Surrogate-model predictions

crystal & symmetry & case & theory & remark & result \\
\hline
β-Ga2O3 & C2/m & Mo on Ga's site next to Si on Ga's site & estimated HSE06 hybrid DFT & - & pair binding energy (positive = bound) for ($\mathrm{Mo_{Ga}}$–$\mathrm{Si_{Ga}}$) (q = +2) formed from $\mathrm{Mo_{Ga}}$ (q = +1) + $\mathrm{Si_{Ga}}$ (q = +1) -0.33 eV \\
monoclinic HfO$_2$ & P2$_1$/c, No. 14 & Mo-I pair (MoHf–IO) & ML-estimated HSE06 hybrid DFT & - & pair binding energy (positive = bound) for Fermi level at the host's own trapped hole's level -2.2 eV \\
wurtzite AlN & P63mc & Be on Al's site next to interstitial N & estimated HSE06 hybrid DFT & shallow levels aren't counted & E(0/+) - E$_{VBM}$ 1.36 eV \\
monoclinic ZrO$_2$ & P2$_1$/c, No. 14 & N-Ca pair ($\mathrm{N_{i}}$–$\mathrm{Ca_{Zr}}$) & surrogate HSE06 hybrid DFT & - & pair binding energy (positive = bound) for ($\mathrm{Ca_{Zr}}$–$\mathrm{N_{i}}$) (q = +3) formed from $\mathrm{Ca_{Zr}}$ (q = 0) + $\mathrm{N_{i}}$ (q = +3) 1.05 eV \\
HfZrO$_4$ & Pc, No. 7 & Ti-Sr pair (TiHf–SrHf), long-range-ordered alloy & ML-HSE06 hybrid DFT & shallow levels aren't counted & E(0/+) - E$_{VBM}$ 0.64 eV \\
wurtzite GaN & P6$_3$mc, No. 186 & Sn-Se pair (SnGa–SeN) & ML-HSE06 hybrid DFT & - & pair binding energy (positive = bound) for neutral defects -0.79 eV \\
wurtzite ZnO & - & Li-Co pair ($\mathrm{Li_{i}}$–$\mathrm{Co_{i}}$) & ML-estimated HSE06 hybrid DFT & - & pair binding energy (positive = bound) for neutral defects -0.4 eV \\
zinc-blende AlAs & F-43m & Na on Al's site next to interstitial Na & ML-estimated HSE06 hybrid DFT & - & pair binding energy (positive = bound) for ($\mathrm{Na_{Al}}$–$\mathrm{Na_{i}}$) (q = +1) formed from $\mathrm{Na_{Al}}$ (q = 0) + $\mathrm{Na_{i}}$ (q = +1) 0.46 eV \\
3C-SiC & - & interstitial O diffusion, -2 charge state & estimated r2SCAN meta-GGA & - & migration barrier 2.78 eV \\
alpha-Al$_2$O$_3$ & - & B-B pair (BAl–BAl) & surrogate HSE06 hybrid DFT & - & pair binding energy (positive = bound) for neutral defects 0.37 eV \\
hexagonal La$_2$O$_3$ & - & O-Ag pair ($\mathrm{O_{i}}$–$\mathrm{Ag_{La}}$) & estimated HSE06 hybrid DFT & - & pair binding energy (positive = bound) for E$_F$ at the CBM 0 eV \\
diamond cubic Si & Fd-3m & interstitial C next to interstitial Cl & ML-predicted HSE06 hybrid DFT & shallow levels aren't counted & E$_{CBM}$ - E(0/+) 0.68 eV \\